Crystal, Space group, System, Functional, γ_surf [J m⁻²]
RbTh6Zn2Al7Si7As2, P-6m2, (30-31) surface, ML-r2SCAN, 0.95
GaMnVO5, Pnma, (100) surface, ML-r2SCAN, 0.76